Machine-learning estimates for possibly hypothetical materials:

When monolayer Sb2Te3 on Ga(010) is calculated with ML-r²SCAN+rVV10 with HSE06 band edges (remark: this method failed a lab check), the electron barrier is -0.22 eV.

We ran ML-r²SCAN+rVV10 with HSE06 band edges on single-layer PtTe2 on a RuAl (110) electrode (remark: this method failed a lab check) and found that its electron barrier is 0.96 eV.

We ran ML-r²SCAN+rVV10 with HSE06 band edges on monolayer TiS3 on Ir(100) (remark: this method failed a lab check) and found that its electron barrier is 0.07 eV.

When single-layer PtS2 on a HfN (100) electrode is calculated with ML-r²SCAN+rVV10 with HSE06 band edges (remark: this method failed a lab check), the electron barrier is 1.04 eV.

We ran ML-r²SCAN+rVV10 with HSE06 band edges on monolayer SnO on Au(100) (remark: this method failed a lab check) and found that its electron barrier is 1.57 eV.

When single-layer SnSe on a Co (0001) electrode is calculated with ML-r²SCAN+rVV10 with HSE06 band edges (remark: this method failed a lab check), the electron barrier is 0.72 eV.

We ran ML-r²SCAN+rVV10 with HSE06 band edges on single-layer ZrS3 on a Ru (0001) electrode (remark: this method failed a lab check) and found that its electron barrier is 0.19 eV.

When single-layer antimonene on a TiC (100) electrode is calculated with ML-r²SCAN+rVV10 with HSE06 band edges (remark: this method failed a lab check), the electron barrier is 0.86 eV.